Crystal  Space group  System  Functional  Remark  Result
Sc3AlCo4  No. 71  (100)-oriented surface  ML-DFT (r2SCAN)  -  workfunction 3.96 eV
Fe (100) contact to monolayer SnSe  -  -  ML-r²SCAN+rVV10  -  unrelaxed separation energy per unit area 3.08 J m⁻²
Y6Cu5Zn  No. 65  -  ML-DFT (r2SCAN)  -  estimated energy gap 0.00 eV
AlGaSeS2  P1  -  ML-hybrid DFT (HSE06)  -  electronic contribution to the dielectric constant 5.26
ordered SrGa0.5Al1.5S4  No. 6  -  ML-DFT (r2SCAN)  -  formation energy from the elements -1.57 eV/atom
FeTiSbO6  No. 163  -  ML-r²SCAN+U  without LO-TO splitting  highest Γ-point phonon frequency 733 cm⁻¹
BiAlO3  R3c  interstitial Al, in the growth that favours it most  ML-r²SCAN with HSE06 band edges  further charges may be stable  formation energy for EF in the middle of the band gap 3.93 eV
YCu2 on 6H-SiC(000-1)  -  -  ML-r²SCAN with HSE06 band edges  this method failed a lab check  barrier height ΦBn 1.88 eV
Sc8Ti2V3Ir9  R-3m  (10-14) surface  ML-DFT (r2SCAN)  -  workfunction 3.47 eV
ordered Ga0.2Al0.8As  No. 44  (011)-oriented surface, from the bulk band edges  ML-DFT (r2SCAN)  -  E_vac − E_VBM 5.37 eV
CoGeSb2S7O22  No. 11  -  ML-r²SCAN+rVV10  -  bulk modulus B0 30.4 GPa
Sc3FeC4 deposited on O-terminated diamond (110)  -  -  ML-r²SCAN with HSE06 band edges  this method failed a lab check  barrier height ΦBn 3.55 eV